Machine-learning estimates, not calculations

Crystal & Space group & System & Theory & Result \\
\hline
wurtzite ZnO & - & nearest-neighbor pair of interstitial H and Hf on the Zn site & ML-predicted HSE06 & energy lowering upon pairing, Hf_Zn(+2) + H_i(+1) + 2 e⁻ → Hf_Zn–H_i(+1) -0.4 eV \\
monoclinic ZrO2 & - & F_O-Sb_Zr complex & ML-estimated HSE06 & association energy for F_O(+1) + Sb_Zr(+1) → F_O–Sb_Zr(+2) -0.21 eV \\
zinc-blende GaAs & F-43m & Y on the Ga sublattice paired with substitutional Si on the Ga site at nearest-neighbour distance & estimated HSE06 & neutral binding energy 0.08 eV \\
2H-MoS2 & - & Re atom occupying a Mo site next to substitutional Zn on the Mo sublattice & estimated HSE06 & binding energy (positive if they attract) (Re_Mo(+1) + Zn_Mo(-2) → Re_Mo–Zn_Mo(-1)) 0.94 eV \\
fluorite CaF2 & - & interstitial carbon beside lanthanum replacing a calcium atom & surrogate HSE06 & pair binding energy at total charge 0 0.92 eV \\
4H-SiC & - & nearest-neighbour pair of the F_C substitutional defect and the Ag-on-C substitution & ML-estimated HSE06 & binding energy (positive if they attract) (Ag_C(-3) + F_C(+1) → Ag_C–F_C(-2)) 2.84 eV \\
wurtzite AlN & - & Li on Al's site next to interstitial N & ML-estimated HSE06 & binding energy of the complex formed via Li_Al(+1) + N_i(+2) → Li_Al–N_i(+3) 2.9 eV \\
monoclinic HfO2 & - & Na replacing a Hf atom paired with Sc at a Hf site & estimated HSE06 & binding energy (positive if they attract) (Fermi level at mid-gap) -0.55 eV \\
quartz (SiO2) & P3221 & S_O-Te_O complex & surrogate HSE06 & defect-pair binding energy for S_O(0) + Te_O(-1) → S_O–Te_O(-1) 0.69 eV \\
zinc-blende InP & - & C on In's site next to Ta on In's site & ML-estimated HSE06 & neutral complex dissociation energy 0.6 eV \\
theta-Al2O3 & C2/m & nearest-neighbour pair of Sr at a site normally held by Al and La occupying one Al site & ML-predicted HSE06 & energy lowering upon pairing, La_Al(0) + Sr_Al(-1) → La_Al–Sr_Al(-1) 0.2 eV \\
germanium & - & interstitial Ni beside an As atom occupying a Ge site & estimated HSE06 & binding energy (positive if they attract) (As_Ge(+1) + Ni_i(0) → As_Ge–Ni_i(+1)) -0.01 eV \\
cubic Y2O3 & Ia-3 & one Sn atom in place of a host Y atom as a nearest neighbour of a single Ga atom replacing Y & ML-estimated HSE06 & binding energy (positive if they attract) (Ga_Y(0) + Sn_Y(+1) → Ga_Y–Sn_Y(+1)) 0.35 eV \\
silicon & - & one Sb atom in place of a host Si atom and Br occupying one Si site on neighbouring sites & ML-estimated HSE06 & binding energy (positive if they attract) (between neutral defects) 0.89 eV \\
beta-Si3N4 & - & B in place of one Si atom next to Fe in place of one Si atom & estimated HSE06 & binding energy evaluated at the valence band's top 0.52 eV \\
wurtzite GaN & P63mc & Zr_Ga substitution beside an As_N substitution & ML-HSE06 & energy gain upon As_N(+1) + Zr_Ga(+1) → As_N–Zr_Ga(+2) -0.52 eV \\
rutile GeO2 & P42/mnm & complex of a La_Ge substitution and a Si_Ge substitution & surrogate HSE06 & binding energy (positive if they attract) (Fermi level at the valence band's top) 0.46 eV \\
zinc-blende GaP & F-43m & extra Cr atom between lattice sites immediately neighbouring Be at a site normally held by Ga & ML-estimated HSE06 & binding energy evaluated at mid-gap 0.75 eV \\
rutile TiO2 & P42/mnm & Al_Ti-S_O pair & estimated HSE06 & neutral-state association energy 1.06 eV \\
2H-WSe2 & - & In-on-W substitution next to one Cd atom in place of a host W atom & ML-HSE06 & fixed-charge binding energy for Cd_W(-1) + In_W(-1) → Cd_W–In_W(-2) 0.06 eV \\
β-Ga2O3 & - & Lu-on-Ga substitution adjacent to a single Mn interstitial & estimated HSE06 & binding energy of the neutral pair 0.12 eV \\
HfZrO4 & Pc & silver substituting for zirconium paired with substitutional scandium on the hafnium sublattice, an ordered alloy & ML-HSE06 & fixed-charge binding energy (q = -4) -0.31 eV \\
bixbyite Sc2O3 & - & extra, interstitial manganese atom beside zinc on the scandium site & ML-HSE06 & binding energy (Fermi level at the conduction band's bottom) 0.32 eV \\
c-BN & - & C_B substitution next to Na on the B site & estimated HSE06 & energy released by the reaction C_B(+1) + Na_B(-1) → C_B–Na_B(0) 1.55 eV \\